# Properties predicted by machine learning

1. K2Ti(NH2)6 (R-3c): ML-r²SCAN lower limit of lattice thermal conductivity 1.15 W/mK
2. CaBiLiTe2Se (Cmcm): ML-r2SCAN and r2SCAN+rVV10 highest polar LO phonon frequency 338 1/cm
3. Zn8Se7O (F-43m): ML-r2SCAN+SOC conduction band spin-splitting energy 0.0 meV
4. praseodymium neodymium telluride (PrNdTe2) (P-3m1): ML-r2SCAN+rVV10 interband ε2 at 1.5 eV 4.38